Output of a DFT surrogate for materials that may not exist (not first-principles results)

Crystal & Theory & Remark & Formation energy [eV/atom] \\
\hline
amorphous Hf0.92Mg0.08O1.47N0.3 & ML-r²SCAN+rVV10 & a learned potential made the glass & -3.3 \\
amorphous Al2O3–SiO2–BaO–SrO (51.5 mol% Al2O3, 22.7 mol% SiO2, 19.7 mol% BaO, 6.1 mol% SrO) & ML-r²SCAN+rVV10 & a learned potential made the glass & -3.2 \\
Co72Zr16W6C6 glass (at.%) & ML-r2SCAN meta-GGA & a learned potential made the glass & 0.1 \\
amorphous ZnO–GeO2 (60 mol% ZnO, 40 mol% GeO2) & ML-r²SCAN+rVV10 & a learned potential made the glass & -1.7 \\
amorphous Sb38Si17Se39Ba6 & ML-r²SCAN+rVV10 & a learned potential made the glass & -0.3 \\
amorphous ZrO2–Y2O3–TiO2–SiO2 (44.1 mol% ZrO2, 13 mol% Y2O3, 24.9 mol% TiO2, 18.1 mol% SiO2) & ML-r²SCAN+rVV10 & a learned potential made the glass & -3.5 \\
amorphous SiO2–In2O3 (86.4 mol% SiO2, 13.6 mol% In2O3) & ML-r²SCAN+rVV10 & a learned potential made the glass & -2.7 \\
amorphous Ta79Hf15Bi6 oxide & ML-r²SCAN+rVV10 & a learned potential made the glass & -3.1 \\
amorphous Ni48B44Al8 oxide & ML-r²SCAN+rVV10 & a learned potential made the glass & -2.2 \\
amorphous Ga9Te35S56 (at.%) & ML-r²SCAN+rVV10 & a learned potential made the glass & 0.0 \\
amorphous Ga2O3–In2O3–SiO2 (53 mol% Ga2O3, 20.9 mol% In2O3, 26.1 mol% SiO2) & ML-r²SCAN+rVV10 & a learned potential made the glass & -2.1 \\
amorphous SiO2–Y2O3–B2O3 (96.4 mol% SiO2, 2.1 mol% Y2O3, 1.6 mol% B2O3) & ML-r²SCAN+rVV10 & a learned potential made the glass & -3.0 \\